Estimated by a model fitted to DFT

ML-estimated r²SCAN+rVV10 predicts that Be(0001) on a TiC(001) substrate (remark: this method has passed no lab check, and failed one on pairs that react) has a reversible work per unit area to separate the interface into two free surfaces of 2.52 J/m^2. ML-estimated r²SCAN+rVV10 predicts that NdTe(100) (Fm-3m) grown on Au(100) (Fm-3m) has a work per unit area to separate the interface into two free surfaces of 1.75 J/m^2. ML-estimated r²SCAN+rVV10 gives P21/m HfSe3(101) on C2/m As2Te3(001) a work per unit area to separate the interface into two free surfaces of 0.33 J/m^2. ML-estimated r²SCAN+rVV10 predicts that AlInP2(100) (P-4m2) [zincblende (110)] grown on Ca3WO6(010) (P21/c) has a work per unit area to separate the interface into two free surfaces of 1.87 J/m^2. ML-estimated r²SCAN+rVV10 predicts that Re(0001) on a B-terminated NbB2(0001) substrate (remark: this method has passed no lab check, and failed one on pairs that react) has a reversible work per unit area to separate the interface into two free surfaces of 5.03 J/m^2. ML-estimated r²SCAN+rVV10 predicts that TbZn(110) (Pm-3m) grown on YIr2(110) (Fd-3m) has a work per unit area to separate the interface into two free surfaces of 3.7 J/m^2. ML-estimated r²SCAN+rVV10 gives ZrGe2(021) (Cmcm) grown on Co2FeAl(110) (Fm-3m) a work per unit area to separate the interface into two free surfaces of 2.83 J/m^2. ML-estimated r²SCAN+rVV10 gives SrO2(001) (I4/mmm) grown on CaGeN2(001) (I-42d) a work per unit area to separate the interface into two free surfaces of 0.74 J/m^2. ML-estimated r²SCAN+rVV10 predicts that NbAu2(10-11) (P6/mmm) grown on BaI2(100) (Pnma) (remark: this method failed a lab check: work of separation) has a work per unit area to separate the interface into two free surfaces of 0.78 J/m^2. ML-estimated r²SCAN+rVV10 predicts that Ni3Se2(10-11) (R32) grown on Sr3P4(100) (Fdd2) (remark: this method failed a lab check: work of separation) has a work per unit area to separate the interface into two free surfaces of 1.17 J/m^2. ML-estimated r²SCAN+rVV10 gives P-6m2 TaN(10-11) on Pm-3m ZrRh3(100) a work per unit area to separate the interface into two free surfaces of 4.89 J/m^2. ML-estimated r²SCAN+rVV10 predicts that Ti2O3(11-20) (R-3c) grown on RbAgO(110) (I4/mmm) (remark: this method failed a lab check: work of separation) has a work per unit area to separate the interface into two free surfaces of 0.44 J/m^2.